A fitted model's guesses for known or invented materials:

Calculations on Mg₆O₈Pb (No. 225) with ML-DFT (r2SCAN) yield a mean longitudinal polar phonon of 75 meV.
Calculations on Au₈CuZn₂ (No. 12) with ML-DFT (r2SCAN) yield a cohesive energy with spin-orbit coupling of 3.3 eV/atom.